| formula | symmetry | functional | SOC-induced valence-band spin splitting [meV] |
|---|---|---|---|
| Fr2KNb3F18 | Fm-3m | ML-r²SCAN + SOC | 0.00 |
| MgZnCo2Cl6 | No. 225 | ML-r²SCAN + SOC | 0.00 |
| Ba2ZnP2 | Ibam | ML-r²SCAN + SOC | 0.00 |
| Ti8SnSi15O48 | No. 1 | ML-r²SCAN + SOC | 0.01 |
| Cs2WSe4 | No. 62 | ML-r²SCAN + SOC | 0.00 |
| AlAsSeS3 | No. 1 | ML-r²SCAN + SOC | 6.35 |
| NZP-type BaTi4(PO4)6 | - | ML-r²SCAN + SOC | 0.00 |
| Ac2TiZnSe3S3 | Cm | ML-r²SCAN + SOC | 0.58 |
| Na6Sb2SeS7 | No. 71 | ML-r²SCAN + SOC | 0.00 |
| Ca3In2Te6 | R3 | ML-r²SCAN + SOC | 6.25 |
| Cs2Ba3TlTe3Br3 | No. 2 | ML-r²SCAN + SOC | 0.00 |
| Sr2Sn | No. 225 | ML-r²SCAN + SOC | 0.00 |
| Tl3Sc2SbSe6 | C2/m | ML-r²SCAN + SOC | 0.00 |
| La2HfN2Se2 | No. 139 | ML-r²SCAN + SOC | 0.00 |
| Cs7K7SiO9 | No. 122 | ML-r²SCAN + SOC | 0.04 |
| Zn3Mo2S9 | P1 | ML-r²SCAN + SOC | 1.00 |